- In0.375Ga0.625As0.0625Sb0.9375/In0.0625Al0.4375Ga0.5Sb (substrate: InAs0.875P0.125(001)): ML-HSE06 with spin–orbit coupling (remark: this method failed a lab check) hole barrier from the first layer into the second 0.2 eV
- cubic ordered Hg0.75Cd0.25S in No. 215, interstitial Hg (Hg_i): ML-r2SCAN+rVV10 with HSE06 band edges (remark: further charges may be stable) transition level above valence band (+1/0) 0.9 eV
- MgSnP2 in Pmc21: ML-r²SCAN (remark: without LO-TO splitting) highest zone-center phonon 374 cm-1
- Mo2CuAg3 in Pmmm, neutral Cu vacancy, Cu-rich: ML-r²SCAN formation energy 1.1 eV
- Pd (111) [Fm-3m]/PtSb (10-10) [P63/mmc] interface: ML-r2SCAN+rVV10 (remark: this method failed a lab check) work of separation 2.5 J/m²
- monoclinic GdP5 in No. 11, temp. 300 K: ML-r²SCAN isotopically pure lattice thermal conductivity 7 W/(m K)
- amorphous Si60Al27Zn13 oxide: ML-r²SCAN (remark: a learned potential made the glass) static dielectric constant 5.5
- tetragonal LaSn5Te4 in No. 139: ML-optB86b-vdW estimated band gap 0.0 eV